Surrogate-model predictions

trigonal ZrTe2(0001) with a tetragonal Nb5Se4(100) overlayer by ML-predicted r2SCAN+rVV10 -> work of interfacial separation 0.22 J/m^2
P63/mcm Hf5Ge3(10-10) on R-3 CaSnO3(10-14) by ML-predicted r2SCAN+rVV10 (remark: this method failed a lab check: work of separation) -> work of interfacial separation 3.17 J/m^2
hexagonal TaS2(0001) with an orthorhombic Y4C5(010) overlayer by ML-predicted r2SCAN+rVV10 -> work of interfacial separation 2.04 J/m^2
monoclinic As2Te3(001) with a tetragonal NbP(103) overlayer by ML-predicted r2SCAN+rVV10 (remark: this method failed a lab check: work of separation) -> work of interfacial separation 0.81 J/m^2